ML estimates for possibly hypothetical materials (not calculations).

ML-HSE06 run on calcium silicon nitride in Pbca finished: electronic permittivity = 4.4
ML-r2SCAN+rVV10 run on Li2 Pa1 Rb2 Se4 in C2/m (remark: without LO-TO splitting) finished: highest zone-center phonon = 360 cm-1
ML-HSE06 run on non-crystalline As55Ga7Se38 (remark: a learned potential made the glass) finished: estimated gap without tail states = 1.9 eV
ML-r2SCAN run on Ge3 N3 Y1 in C222_1 (remark: without LO-TO splitting) finished: highest zone-center phonon = 739 cm-1
ML-r2SCAN run on YAs/4H-SiC(0001) Schottky contact finished: interface energy = 2.1 J/m²
ML-G0W0 with spin-orbit coupling run on As1 P1 Se3 in R3c finished: estimated band gap = 2.3 eV
ML-r2SCAN run on Os3Sr/a-SiO2 gate stack (remark: a learned potential made the glass; this method failed a lab check) finished: effective work function = 3.0 eV
ML-r2SCAN+rVV10 with HSE06 band edges run on P-43n Ag3PO4(110)/F-43m GaAs(110) heterointerface finished: valence offset (film less substrate) = -1.3 eV